| compound | functional | interface energy E_int [J m⁻²] |
|---|---|---|
| CuAl2 in contact with Si(001), with interfacial Li | ML-r²SCAN | 0.89 |
| TiPdGe in contact with AlGaAs2(001) | ML-r²SCAN | 0.81 |
| HfGa2 in contact with ZnO(000-1) | ML-r²SCAN | -2.38 |
| ZrIr2 in contact with CdSe(000-1) | ML-r²SCAN | 0.52 |